Neural-network predictions for possibly hypothetical materials (not simulated directly):

compound, space group, system, functional, remark, result
Sb(0001) on Ni2Si(100) (Co2Si structure), -, -, ML-r2SCAN+rVV10, this method failed a lab check, ideal work of separation (W_sep) 1.48 J/m^2
Zr15Al12V10Ga18, I41/acd, (001) surface, ML-DFT (PBEsol), -, E_vac − EF 3.97 eV
InBr, No. 63, (010) slab, ML-DFT (r2SCAN), -, ionisation energy 4.62 eV
Sc2MnGe, No. 225, (110) slab, ML-RPBE, -, DFT-RPBE adsorption energy E_ads of S -3.13 eV
"FeGe/Si(111), with In segregated at the interface", -, -, ML-r2SCAN with HSE06 band edges, this method failed a lab check, barrier height ΦBn 0.48 eV
Li2ZnGe2Te4, R-3m, -, ML-r2SCAN+rVV10, -, estimated band gap 0.83 eV
Sr2Pt6ZnGe, No. 12, -, ML-DFT (r2SCAN), -, plasma energy 3.17 eV
Ni(111) on W2C(111) (ζ-Fe2N structure), -, -, ML-r2SCAN+rVV10, this method failed a lab check, ideal work of separation (W_sep) 3.96 J/m^2
Y2Co14B, No. 136, -, ML-DFT (r2SCAN), -, estimated band gap 0.00 eV
P(010) [Cmce] on a CuAlS2(101) [I-42d] substrate, -, -, ML-r2SCAN+rVV10, this method failed a lab check, separation work 0.34 J/m^2
Ti2NbIn, No. 63, (001) slab, ML-DFT (r2SCAN), -, E_vac − EF 4.39 eV
GeSi2As3, No. 12, "point defect C_As, growth conditions most conducive to defect formation", ML-r2SCAN+rVV10 with HSE06 band edges, further charges may be stable, defect formation enthalpy with the Fermi energy at midgap 2.11 eV
AgYF6, P312, -, ML-hybrid DFT (HSE06), -, optical permittivity ε_opt 2.81
Zn3BeS4, No. 121, "point defect Ag_Zn, growth conditions most conducive to defect formation", ML-r2SCAN with HSE06 band edges, further charges may be stable, defect formation enthalpy with the Fermi energy at midgap -0.02 eV
amorphous Ga91W6La3 oxide, -, -, ML-DFT (r2SCAN), a learned potential made the glass, static dielectric constant 11.7
"SiBON glass (32.1 at.% Si, 8 at.% B, 26.9 at.% O and 32.9 at.% N)", -, -, ML-r2SCAN+rVV10, a learned potential made the glass, E 154 GPa
Zn2CrTaO6, No. 15, "(100) slab, from the bulk band edges", ML-hybrid DFT (HSE06), -, ionisation energy 6.62 eV
FeZr31N32, No. 221, -, ML-DFT (r2SCAN), -, plasma energy 5.13 eV
Ru2Si/β-Ga2O3(100), -, -, ML-DFT (r2SCAN), -, interfacial energy σ 1.75 J/m^2
"InxGa1−xAs (x = 0.375)/In0.3125Al0.6875As0.9375P0.0625 heterostructure, pseudomorphic on GaSb(001)", -, -, ML-HSE06 with spin–orbit coupling, this method failed a lab check, conduction band offset of In0.3125Al0.6875As0.9375P0.0625 with respect to In0.375Ga0.625As 0.81 eV
"SiMgBaYON glass (19.8 at.% Si, 8.7 at.% Mg, 6.6 at.% Ba, 6.2 at.% Y, 48.2 at.% O and 10.6 at.% N)", -, -, ML-r2SCAN+rVV10, a learned potential made the glass, per-atom formation energy -2.85 eV/atom
"BMgGaON glass (23.7 at.% B, 13 at.% Mg, 8.1 at.% Ga, 44.2 at.% O and 11 at.% N)", -, -, ML-r2SCAN+rVV10, a learned potential made the glass, density 2.93 g/cm^3
Ag2PdF5, No. 71, "(100) slab, from the bulk band edges", ML-hybrid DFT (HSE06), -, ionisation energy 7.69 eV
TmRh4Ge2, No. 62, -, ML-DFT (PBEsol), -, modulus of rigidity (G) 67 GPa